# ML estimates for possibly hypothetical materials

| Formula | Symmetry | Method | Adsorption energy of CO by RPBE [eV] |
|---|---|---|---|
| AgCu2O4(11-1) surface | P21, No. 4 | ML-RPBE | -1.0 |